ML-r2SCAN gives a neutral N monovacancy (V_N) in ZnHfN2 in R-3m (at the N-rich extreme) a formation energy of 3.22 eV.

ML-r2SCAN gives a neutral C monovacancy (V_C) in UMoC2 in Pnma (at the C-rich extreme) a formation energy of 1.19 eV.